{"compound": "Zr0.74Al0.26O0.858N0.674 glass", "method": "ML-DFT (r2SCAN)", "remark": "a learned potential made the glass", "total dielectric constant (electronic + ionic)": 24.2}
{"compound": "Ta4V3S16", "space_group": "C2/m", "method": "ML-hybrid DFT (HSE06)", "predicted VBM–CBM gap [eV]": 0.00}
{"compound": "Y2Zn16Ga", "space_group": "R3m", "method": "ML-DFT (r2SCAN)", "Drude plasma energy ħΩ_p [eV]": 4.30}
{"compound": "88HfO2·12CaO glass", "method": "ML-r²SCAN+rVV10", "remark": "a learned potential made the glass", "E-modulus [GPa]": 139}
{"compound": "Ca4AlNbO8", "space_group": "P21/c", "system": "Al vacancy, in the growth that favours it most", "method": "ML-r²SCAN with HSE06 band edges", "remark": "further charges may be stable", "defect formation energy E^f for a mid-gap Fermi level [eV]": 2.18}
{"compound": "W67C26Cl7 glass (mass density 2.501 g cm⁻³)", "method": "ML-r²SCAN+rVV10", "remark": "a learned potential made the glass", "formation energy per atom (E_form) [eV per atom]": 0.43}
{"compound": "Co3S4", "space_group": "Fd-3m", "method": "ML-DFT (r2SCAN)", "effective hole mass [m0]": 1.63}
{"compound": "GdAlO3", "space_group": "Pnma", "system": "neutral vacancy on the O sublattice, O-rich growth conditions", "method": "ML-r²SCAN+U", "energy of formation [eV]": 7.08}
{"compound": "Pnma NiSi(111) on Cmc21 BaMgF4(010)", "method": "ML-r²SCAN+rVV10", "remark": "this method failed a lab check", "work of separation [J m-2]": 0.56}
{"compound": "C9H11FN2O3", "space_group": "P-1", "method": "ML-r²SCAN+rVV10", "compression modulus [GPa]": 15.0}
{"compound": "non-crystalline W71Ta14Nb5B10", "method": "ML-DFT (r2SCAN)", "remark": "a learned potential made the glass", "density (d) [g cm⁻³]": 16.60}
{"compound": "CaPb2O2S", "space_group": "P21/m", "method": "ML-r²SCAN+rVV10", "effective mass of electrons [m0]": 0.54}
{"compound": "Cd2PtO4", "space_group": "P4322", "method": "ML-DFT (r2SCAN)", "remark": "without LO-TO splitting", "highest Γ-point phonon frequency [cm⁻¹]": 632}
{"compound": "Cu2FeGeTe4", "space_group": "I-42m", "system": "(102) surface, from the bulk band edges", "method": "ML-DFT (r2SCAN)", "E_vac − E_VBM [eV]": 5.01}
{"compound": "Sr4N2IBr", "space_group": "R-3m", "method": "ML-r²SCAN+rVV10", "remark": "without LO-TO splitting", "highest Γ-point phonon frequency [cm⁻¹]": 408}
{"compound": "Mg8Sc18In33Ga2Bi6", "space_group": "R3", "method": "ML-DFT (r2SCAN)", "ΔEf [eV per atom]": -0.39}